ML-r²SCAN predicts that Hf2ZrB6 (P42/mnm) has a minimum unscreened plasma energy over polarizations of 4.11 eV.
ML-r²SCAN predicts that NbFe2C2 (P-3m1, No. 164) has a minimum unscreened plasma energy over polarizations of 2.68 eV.
ML-r²SCAN predicts that Zr4Cr4Si7 (I4/mmm, No. 139) has a minimum unscreened plasma energy over polarizations of 1.56 eV.
ML-r²SCAN predicts that TiNa5As (P4/mmm, No. 123) has a minimum unscreened plasma energy over polarizations of 1.36 eV.
ML-r²SCAN predicts that CaAg5Zn7 (Imm2) has a minimum unscreened plasma energy over polarizations of 5.46 eV.
ML-r²SCAN gives Be2IrGa2 (Immm, No. 71) a minimum unscreened plasma energy over polarizations of 4.30 eV.
ML-r²SCAN predicts that TaNi6SnPdPb (R-3, No. 148) has a minimum unscreened plasma energy over polarizations of 2.25 eV.
ML-r²SCAN gives Ag2RhZn (P4/mmm) a minimum unscreened plasma energy over polarizations of 5.08 eV.